Surrogate-model predictions

compound & method & remark & W_sep [J m-2] \\
\hline
Cu(110) on a GeS(100) substrate & surrogate r2SCAN+rVV10 & this method failed a lab check: work of separation & 1.41 \\